| Formula | Space group | Functional | Remark | Highest zone-center phonon frequency [cm⁻¹] |
|---|---|---|---|---|
| GaAsO3S | P1 | ML-DFT (r2SCAN) | without LO-TO splitting | 882 |
| monoclinic lithium aluminum molybdate (LiAlMo2O8) | No. 15 | ML-DFT (r2SCAN) | without LO-TO splitting | 999 |
| trigonal Rb3BiV2O8 | No. 164 | ML-DFT (r2SCAN) | without LO-TO splitting | 943 |
| orthorhombic Sr4FeIrO8 | No. 65 | ML-r²SCAN+U | without LO-TO splitting | 769 |
| trigonal MgSiTeO6 | No. 163 | ML-DFT (r2SCAN) | without LO-TO splitting | 806 |
| orthorhombic YAuF6 | No. 67 | ML-DFT (r2SCAN) | without LO-TO splitting | 610 |
| Dy3SnGaS7 | P63 | ML-DFT (r2SCAN) | without LO-TO splitting | 375 |
| monoclinic K4Mg2SiP16 | No. 12 | ML-DFT (r2SCAN) | without LO-TO splitting | 510 |